# Surrogate-model predictions for known or invented materials

Calculations on Sr3Ca2Ta2V4O17 (Pba2) with ML-r2SCAN+U (remark: without LO-TO splitting) yield an ω_max(Γ) of 849 cm⁻¹.
Calculations on LiGaS2 (I-42d) with ML-r2SCAN meta-GGA (remark: without LO-TO splitting) yield an ω_max(Γ) of 398 cm⁻¹.